Learned estimates of DFT results for real and hypothetical materials:

Ba12BeAl2 (space group Ama2) | ML-r²SCAN | modulus of rigidity: 6.2 GPa